Estimated by a model fitted to DFT

crystal; method; remark; interfacial work of separation [J m-2]
Hf₂S(0001) (P6₃/mmc) deposited on HfSiS(001) (P4/nmm); ML-estimated r2SCAN+rVV10; -; 2.43
ScPt₃(100) (Pm3̄m) deposited on Zn(0001) (P6₃/mmc); ML-estimated r2SCAN+rVV10; -; 3.17
V(100) (Im3̄m) deposited on CrSb(101̄0) (P6₃/mmc); ML-estimated r2SCAN+rVV10; -; 3.02
Zr₂Ni(110) (I4/mcm) deposited on Au(111) (Fm3̄m); ML-estimated r2SCAN+rVV10; -; 3.79
NdMg₂(110) (Fd3̄m) deposited on AgGaTe₂(110) (I4̄2d); ML-estimated r2SCAN+rVV10; this method failed a lab check: work of separation; 1.72
CuMnAs(001) (P4/nmm) deposited on PtSn(101̄0) (P6₃/mmc); ML-estimated r2SCAN+rVV10; -; 2.23
InTe(100) (Fm3̄m) deposited on As₂S₃(010) (P2₁/c); ML-estimated r2SCAN+rVV10; this method failed a lab check: work of separation; 0.31
P63/mmc Tb(10-11) on Fm-3m Cs2PbCl6(111); ML-estimated r2SCAN+rVV10; this method failed a lab check: work of separation; 2.29